According to ML-r²SCAN and PBEsol+U, HfMo<sub>2</sub>O<sub>8</sub> (P-3m1) has a total infrared intensity of 13501 km/mol.
At the ML-r²SCAN and r²SCAN+rVV10 level, HgGa2S4 (P-3) shows a reflectivity below the band gap of 0.18.